Estimated by a model fitted to DFT

We ran ML-predicted r²SCAN+rVV10 on the FeB-type HfSi (111)–CuAu (101) interface (remark: this method has passed no lab check, and failed one on pairs that react) and found that its work of separation is 2.6 J/m².
When ZrGe (110) [Pnma] deposited on WN (10-10) [P-6m2] is calculated with ML-predicted r²SCAN+rVV10, the work of separation is 1.7 J/m².
We ran ML-predicted r²SCAN+rVV10 on the Si-ended X1 oxyorthosilicate-type La2SiO5 (010)–Tl (0001) interface (remark: this method failed a lab check: a work of adhesion's change between two substrates) and found that its work of separation is 0.4 J/m².
When Pm-3m YZn(110) on P21/m ZrS3(001) is calculated with ML-predicted r²SCAN+rVV10 (remark: this method failed a lab check: work of separation), the work of separation is 2.4 J/m².
When Y2BiO2 (001) [I4/mmm] deposited on Cu2ZnGeS4 (110) [I-42m] is calculated with ML-predicted r²SCAN+rVV10 (remark: this method failed a lab check: work of separation), the work of separation is 2.3 J/m².
We ran ML-predicted r²SCAN+rVV10 on CuBS2 (101) [I-42d] deposited on RbCl (100) [Fm-3m] and found that its work of separation is 0.5 J/m².
We ran ML-predicted r²SCAN+rVV10 on Rh (100) [Fm-3m] deposited on TiAl3 (001) [I4/mmm] and found that its work of separation is 6.4 J/m².
When the FeSi-type RhSi (001)–Pd (001) interface is calculated with ML-predicted r²SCAN+rVV10 (remark: this method has passed no lab check, and failed one on pairs that react), the work of separation is 3.5 J/m².
We ran ML-predicted r²SCAN+rVV10 on Pt3Ge (101) [I4/mcm] deposited on LiPd (10-11) [P-6m2] and found that its work of separation is 2.9 J/m².
When ZrPtGe (100) [Pnma] deposited on Sc2C (0001) [P-3m1] is calculated with ML-predicted r²SCAN+rVV10, the work of separation is 3.4 J/m².
We ran ML-predicted r²SCAN+rVV10 on BaCu2O2 (001) [I41/amd] deposited on InN (10-10) [P63mc] and found that its work of separation is 1.3 J/m².
When Pm-3m LuMg(110) on Fm-3m TbAs(100) is calculated with ML-predicted r²SCAN+rVV10, the work of separation is 1.9 J/m².
When MnPd (001) [P4/mmm] deposited on Sc2C (0001) [P-3m1] is calculated with ML-predicted r²SCAN+rVV10, the work of separation is 3 J/m².
We ran ML-predicted r²SCAN+rVV10 on LaMg3 (110) [Fm-3m] deposited on LuRh2 (110) [Fd-3m] and found that its work of separation is 3.4 J/m².
We ran ML-predicted r²SCAN+rVV10 on CuSe2 (010) [Pnnm] deposited on KBrO3 (11-20) [R3m] (remark: this method failed a lab check: work of separation) and found that its work of separation is 0.3 J/m².
We ran ML-predicted r²SCAN+rVV10 on Ni3S2 (01-12) [R32] deposited on NbFeSb (110) [F-43m] (remark: this method failed a lab check: work of separation) and found that its work of separation is 2.6 J/m².
When Fd-3m SrPd2(111) on Pm-3m TmAu(111) is calculated with ML-predicted r²SCAN+rVV10, the work of separation is 2.4 J/m².
We ran ML-predicted r²SCAN+rVV10 on Rh (100) [Fm-3m] deposited on Nd2O2S (0001) [P-3m1] (remark: this method failed a lab check: work of separation) and found that its work of separation is 1.8 J/m².
We ran ML-predicted r²SCAN+rVV10 on Pb (110) [Fm-3m] deposited on YB6 (110) [Pm-3m] and found that its work of separation is 1.3 J/m².
We ran ML-predicted r²SCAN+rVV10 on PtSn (10-11) [P63/mmc] deposited on AgInS2 (110) [I-42d] (remark: this method failed a lab check: work of separation) and found that its work of separation is 1.3 J/m².
We ran ML-predicted r²SCAN+rVV10 on I4/mcm Zr2Ni(110) on R-3m Sr2NI(10-14) (remark: this method failed a lab check: work of separation) and found that its work of separation is 1.5 J/m².
When Cu (111) [Fm-3m] deposited on CaCN2 (01-12) [R-3m] is calculated with ML-predicted r²SCAN+rVV10 (remark: this method failed a lab check: work of separation), the work of separation is 0.8 J/m².
We ran ML-predicted r²SCAN+rVV10 on TbZn (100) [Pm-3m] deposited on Hf2N2S (01-11) [P-3m1] (remark: this method failed a lab check: work of separation) and found that its work of separation is 2.3 J/m².
We ran ML-predicted r²SCAN+rVV10 on I-42d ZnSnP2(110) on P-4m2 HgCdTe2(100) [zincblende (110)] and found that its work of separation is 0.6 J/m².
We ran ML-predicted r²SCAN+rVV10 on TaTe4 (110) [P4/mcc] deposited on NbP (103) [I41md] and found that its work of separation is 0.7 J/m².
We ran ML-predicted r²SCAN+rVV10 on Fm-3m NdS(100) on I4/mcm Ni2B(101) and found that its work of separation is 2.5 J/m².
When InN (0001)A [P63mc] deposited on Sb2TeSe2 (0001) [R3m] is calculated with ML-predicted r²SCAN+rVV10, the work of separation is 0.8 J/m².
When TiRe (110) [Pm-3m] deposited on ZrAl3 (101) [I4/mmm] is calculated with ML-predicted r²SCAN+rVV10, the work of separation is 4 J/m².
When Pt(111) on Na2O(111) (antifluorite structure) is calculated with ML-predicted r²SCAN+rVV10 (remark: this method failed a lab check: a work of adhesion's change between two substrates), the work of separation is 0.8 J/m².
When NiAl (111) [Pm-3m] deposited on AgInS2 (101) [I-42d] is calculated with ML-predicted r²SCAN+rVV10 (remark: this method failed a lab check: work of separation), the work of separation is 1.7 J/m².
We ran ML-predicted r²SCAN+rVV10 on C2/m MnPS3(001) on I-42m Zr3GeO8(001) and found that its work of separation is 0.3 J/m².
When CaZn2As2 (10-11) [P-3m1] deposited on Ca2Al2O5 (110) [Ima2] is calculated with ML-predicted r²SCAN+rVV10, the work of separation is 1.1 J/m².